ML-r2SCAN+U and HSE06 gives TiV₂O₇ (C2/c) a static ε_r of 45. ML-r²SCAN predicts that Sc₃NbGe₂O₂ (P4/mmm) has a compression modulus of 128 GPa. ML-r2SCAN+rVV10 gives VP2O4Br7 (P-1) an electron effective mass of 13 mₑ. ML-r2SCAN+rVV10 gives PtO₂(110) on top of TiO₂(110) [P4₂/mnm] (remark: this method failed a lab check) an ideal work of separation of 1.1 J/m^2.